Neural-network predictions for real and hypothetical materials (not first-principles results)

We ran ML-r2SCAN+rVV10 on a Ca3 Nb2 O8(0001) slab [R-3m] and found that its surface energy is 0.9 J/m2.
We ran ML-r²SCAN on a Hg1 Mg1 S2(102) slab [I-42d] and found that its surface energy is 0.5 J/m2.
When a Cs1 Te2 Tl3(101) slab [Immm] is calculated with ML-r2SCAN+rVV10, the surface energy is 0.3 J/m2.
We ran ML-r²SCAN on a K1 Rh5(10-10) slab [P6/mmm] and found that its surface energy is 1.2 J/m2.